# Approximate values from a learned model (not first-principles results)

Formula	Space group	Case	Functional	Remark	(1+/0) level relative to the valence band maximum [eV]
Lu5GaS9	P-1	Ce on Lu's site	ML-HSE06	further charges may be stable	1.0